These calculated values have been blurred a little, so none is exact.

Q: What is the approximate DFT (r2SCAN) E(d = 3.83 Å) − E(nearest pair) for q = +1 (lowest found) for Mg on In's site next to a vacancy of O in bixbyite In2O3 (Ia-3)? A: about 0.45 eV.
At the approximate hybrid DFT (HSE06) level, the binding energy E_b for neutral pair from neutral constituents (positive if bound) for a defect pair of an interstitial hydrogen atom and a nitrogen substitutional on oxygen (Hᵢ–N_O) in rutile tin dioxide is about 2.05 eV.
The table lists the approximate hybrid DFT (HSE06) ΔE (substituting for P in bulk In₀.₅Ga₀.₅P, relative to the main interface site) for Sb in place of P at the interface of In0.5Al0.5P on In0.5Ga0.5P(001) (1.55×10¹⁴ per cm²) as about -0.01 eV.
Density functional theory with approximate DFT (r2SCAN) puts the 3D migration barrier for H migration by the interstitial mechanism in ZnS (F-43m, zinc-blende, charge -1) at 1.14 eV.
For Ta migration by the vacancy mechanism in Al (Fm-3m, fcc, on Al's site, paired with a vacancy of Al), the approximate DFT (r2SCAN) formation energy ΔE_f per vacancy is 0.5 eV.
The table lists the approximate hybrid DFT (HSE06) binding energy E_b for neutral pair from neutral constituents (positive if bound) for a defect pair of an interstitial oxygen atom and a tin substitutional on germanium (Oᵢ–Sn_Ge) in zincblende Si₀.₅Ge₀.₅ (No. 216, long-range-ordered alloy) (remark: Sn_Ge–O_i(0) can rearrange into a lower defect; Sn_Ge(0) can rearrange into a lower defect) as about 0.13 eV.
The table lists the approximate DFT (r2SCAN) change in the band offsets of In₀.₅Ga₀.₅As relative to InP for a substitutional Al impurity (Ga or In site) at the In₀.₅Ga₀.₅As/InP(001) interface (1.43 × 10¹⁴ atoms per square centimeter) as about 0.01 eV.
Approximate DFT (r2SCAN) puts the E(d = 5.45 Å) − E(nearest pair) for q = +2 (lowest found) for O on P's site next to Te on P's site in zinc-blende GaP (F-43m) at 0.09 eV.
Within approximate DFT (r2SCAN), the E_mig within the (1 0 0) plane for fluorine interstitial migration in monoclinic hafnia (No. 14, monoclinic, singly negative) comes to about 1.42 eV.
Our approximate DFT (r2SCAN) estimate of the upper limit of the migration energy for three-dimensional diffusion for silicon interstitial migration in hexagonal tungsten diselenide (No. 194, bulk 2H, doubly positive) is 2.37 eV.
